# Neural-network predictions for possibly hypothetical materials

formula  space group  case  method  result
orthorhombic Bi2NbNi2Sc  Pmn21  at 300 K  ML-r²SCAN  isotopically pure lattice thermal conductivity 7.2 W/(m K)
tetragonal LiInS2 (lithium thioindate)  I-42d  -  ML-r²SCAN+rVV10  mean lattice thermal conductivity with one isotope of each element at 300 K by the Boltzmann equation in r2SCAN 9.1 W/(m K)
rhombohedral Ge2O21Sr7Ta4  R-3m  at 300 K  ML-r²SCAN  isotopically pure lattice thermal conductivity 3.4 W/(m K)
Zn2SiB2O7  P-421m  at 300 K  ML-r²SCAN  isotopically pure lattice thermal conductivity 13.8 W/(m K)
orthorhombic AsCsMoO6  Pnma  at 300 K  ML-r²SCAN  isotopically pure lattice thermal conductivity 1.11 W/(m K)
tetragonal Mg4O5Zn  I4/m  temperature: 300  ML-r²SCAN  mean lattice thermal conductivity with one isotope of each element at 300 K by the Boltzmann equation in r2SCAN 19.7 W/(m K)
rhombohedral Bi3InS6  R3m  at 300 K  ML-r²SCAN+rVV10  isotopically pure lattice thermal conductivity 1.49 W/(m K)
monoclinic Au3Hf4K5O12  C2/m  -  ML-r²SCAN  mean lattice thermal conductivity with one isotope of each element at 300 K by the Boltzmann equation in r2SCAN 3.11 W/(m K)
ZnCd3GeSb8  R-3  at 300 K  ML-r²SCAN+rVV10  isotopically pure lattice thermal conductivity 1.31 W/(m K)
Ca2SiO4  Pnma  at 300 K  ML-r²SCAN  isotopically pure lattice thermal conductivity 7.4 W/(m K)
orthorhombic Al3Ga12N16Y  Pmn21  -  ML-r²SCAN+rVV10  mean lattice thermal conductivity with one isotope of each element at 300 K by the Boltzmann equation in r2SCAN 65 W/(m K)
triclinic AgMoNbO8Sr  P-1  at 300 K  ML-r²SCAN  isotopically pure lattice thermal conductivity 2.13 W/(m K)
monoclinic Ga3SbSe3  Cm  at 300 K  ML-r²SCAN+rVV10  isotopically pure lattice thermal conductivity 6.2 W/(m K)
monoclinic BiCaLuO6Pd  Pc  -  ML-r²SCAN  mean lattice thermal conductivity with one isotope of each element at 300 K by the Boltzmann equation in r2SCAN 2.56 W/(m K)
monoclinic Ba2F7INi2  P21/m  at 300 K  ML-r²SCAN+U  isotopically pure lattice thermal conductivity 1.38 W/(m K)
orthorhombic O8TaVY2  Pnma  at 300 K  ML-r²SCAN  isotopically pure lattice thermal conductivity 4.3 W/(m K)
trigonal PtO2 (platinum dioxide)  P-3m1  at 300 K  ML-r²SCAN+U+rVV10  isotopically pure lattice thermal conductivity 223 W/(m K)
rhombohedral O12Sc6W  R-3  at 300 K  ML-r²SCAN  isotopically pure lattice thermal conductivity 5.6 W/(m K)
monoclinic Sr2CuWO6 (strontium copper tungstate)  C2/m  temperature: 300  ML-r²SCAN  mean lattice thermal conductivity with one isotope of each element at 300 K by the Boltzmann equation in r2SCAN 2.58 W/(m K)
tetragonal Ge9Sn  I-4m2  at 300 K  ML-r²SCAN  isotopically pure lattice thermal conductivity 29.7 W/(m K)
triclinic Ga16O48Sn11Zr3  P1  at 300 K  ML-r²SCAN  isotopically pure lattice thermal conductivity 3.7 W/(m K)
orthorhombic BeCsS3V  C2221  at 300 K  ML-r²SCAN  isotopically pure lattice thermal conductivity 2.77 W/(m K)
monoclinic AgLiNa4S8Sb2  P2/c  -  ML-r²SCAN  mean lattice thermal conductivity with one isotope of each element at 300 K by the Boltzmann equation in r2SCAN 0.55 W/(m K)
CaZr8Zn7N16  P1  at 300 K  ML-r²SCAN  isotopically pure lattice thermal conductivity 6.1 W/(m K)
MgNi4CoO8  P-1  -  ML-r²SCAN  mean lattice thermal conductivity with one isotope of each element at 300 K by the Boltzmann equation in r2SCAN 24.3 W/(m K)
K7NaPb8  Pa-3  temperature: 300  ML-r²SCAN+rVV10  mean lattice thermal conductivity with one isotope of each element at 300 K by the Boltzmann equation in r2SCAN 0.296 W/(m K)
hexagonal CdMo3O8Zn  P63mc  at 300 K  ML-r²SCAN+U  isotopically pure lattice thermal conductivity 8.9 W/(m K)
GaBiO3  P-421m  -  ML-r²SCAN  mean lattice thermal conductivity with one isotope of each element at 300 K by the Boltzmann equation in r2SCAN 3.12 W/(m K)
triclinic Au12Hg2RaS18  P1  at 300 K  ML-r²SCAN  isotopically pure lattice thermal conductivity 0.83 W/(m K)
orthorhombic As5Be6Ga  Pbca  at 300 K  ML-r²SCAN  isotopically pure lattice thermal conductivity 7.2 W/(m K)
monoclinic Cd4Ga2I10RbU  Pm  temperature: 300  ML-r²SCAN+rVV10  mean lattice thermal conductivity with one isotope of each element at 300 K by the Boltzmann equation in r2SCAN 0.248 W/(m K)
triclinic Pd2S12Sn  P-1  -  ML-r²SCAN+rVV10  mean lattice thermal conductivity with one isotope of each element at 300 K by the Boltzmann equation in r2SCAN 2.68 W/(m K)